Q: What does ML-r2SCAN+rVV10 with HSE06 band edges give for Pnma Ca3SiO(100) on Pnna GeAsSe(001)?
A: The barrier height for holes going from Ca3SiO to GeAsSe is 1.60 eV.

Q: What does ML-r2SCAN+rVV10 with HSE06 band edges give for the monoclinic HfZrO4(001) [ferroelectric hafnia (100)]/Cs2HgO2(001) heterojunction?
A: The barrier height for holes going from HfZrO4 to Cs2HgO2 is -4.34 eV.

Q: What does ML-r2SCAN+rVV10 with HSE06 band edges give for the CaMg2As2(10-11)/Cu2CdSnTe4(101) heterojunction?
A: The barrier height for holes going from CaMg2As2 to Cu2CdSnTe4 is 0.06 eV.

Task: estimate the ML-r2SCAN+rVV10 with HSE06 band edges result for the SrTe(100)/CaO(100) heterojunction.
Answer: barrier height for holes going from SrTe to CaO 1.51 eV

Q: What does ML-r2SCAN+rVV10 with HSE06 band edges give for the Sr3GeO(010)/MgO(100) heterojunction?
A: The barrier height for holes going from Sr3GeO to MgO is 4.31 eV.

Task: estimate the ML-r2SCAN+rVV10 with HSE06 band edges result for the tetragonal HfO2(100)/4H SiC(10-10) heterojunction.
Answer: barrier height for holes going from HfO2 to SiC -2.81 eV

Q: What does ML-r2SCAN+rVV10 with HSE06 band edges give for the CuCl(110)/TiO2(110) [P42/mnm] heterojunction, coincidence cell 3?
A: The barrier height for holes going from CuCl to TiO2 is 2.16 eV.

Q: What does ML-r2SCAN+rVV10 with HSE06 band edges give for the YNiSb(110)/hexagonal MoS2(0001) heterojunction?
A: The barrier height for holes going from YNiSb to MoS2 is 0.87 eV.

Q: What does ML-r2SCAN+rVV10 with HSE06 band edges give for P63mc CuI(10-10) on Pnma PbBr2(001)?
A: The barrier height for holes going from CuI to PbBr2 is 1.91 eV.

Q: What does ML-r2SCAN+rVV10 with HSE06 band edges give for the SrO(100)/Sr3SiO5(110) heterojunction?
A: The barrier height for holes going from SrO to Sr3SiO5 is -0.25 eV.

Task: estimate the ML-r2SCAN+rVV10 with HSE06 band edges result for the SrSe(100)/CsH(100) heterojunction.
Answer: barrier height for holes going from SrSe to CsH 0.66 eV

Task: estimate the ML-r2SCAN+rVV10 with HSE06 band edges result for the ZnTe(100)/CuGaS2(110) heterojunction.
Answer: barrier height for holes going from ZnTe to CuGaS2 0.51 eV

Q: What does ML-r2SCAN+rVV10 with HSE06 band edges give for Pca21 CoAsS(010) on P42/mnm NiF2(100)?
A: The barrier height for holes going from CoAsS to NiF2 is 2.32 eV.

Task: estimate the ML-r2SCAN+rVV10 with HSE06 band edges result for the SrF2(111)/BeSe(110) heterojunction.
Answer: barrier height for holes going from SrF2 to BeSe -4.91 eV

Task: estimate the ML-r2SCAN+rVV10 with HSE06 band edges result for the BaSiN2(010)/SnTe(110) heterojunction.
Answer: barrier height for holes going from BaSiN2 to SnTe -0.11 eV

Q: What does ML-r2SCAN+rVV10 with HSE06 band edges give for the Si3Ge(110) [diamond structure (100)]/PbS(100) heterojunction?
A: The barrier height for holes going from Si3Ge to PbS is 0.07 eV.

Task: estimate the ML-r2SCAN+rVV10 with HSE06 band edges result for the ZnGeP2(100)/CrN(100) heterojunction.
Answer: barrier height for holes going from ZnGeP2 to CrN 0.29 eV

Task: estimate the ML-r2SCAN+rVV10 with HSE06 band edges result for the trigonal SiO2(10-10)/Bi2GeO5(100) heterojunction.
Answer: barrier height for holes going from SiO2 to Bi2GeO5 -1.41 eV

Q: What does ML-r2SCAN+rVV10 with HSE06 band edges give for the BaTe(100)/AlAsO4(10-12) heterojunction, coincidence cell 2?
A: The barrier height for holes going from BaTe to AlAsO4 is 3.74 eV.

Q: What does ML-r2SCAN+rVV10 with HSE06 band edges give for the GeS(100)/Ta2O5(100) heterojunction?
A: The barrier height for holes going from GeS to Ta2O5 is 3.62 eV.

Task: estimate the ML-r2SCAN+rVV10 with HSE06 band edges result for the CsF(100)/CaMg2As2(10-11) heterojunction.
Answer: barrier height for holes going from CsF to CaMg2As2 -5.43 eV

Q: What does ML-r2SCAN+rVV10 with HSE06 band edges give for the ZrS2(0001)/Li3NbO4(110) heterojunction?
A: The barrier height for holes going from ZrS2 to Li3NbO4 is 0.50 eV.

Task: estimate the ML-r2SCAN+rVV10 with HSE06 band edges result for the MgF2(110)/FeP2(101) heterojunction.
Answer: barrier height for holes going from MgF2 to FeP2 -5.72 eV

Task: estimate the ML-r2SCAN+rVV10 with HSE06 band edges result for the ZnO(0001)B/GeSb2Te4(0001) heterojunction.
Answer: barrier height for holes going from ZnO to GeSb2Te4 -1.09 eV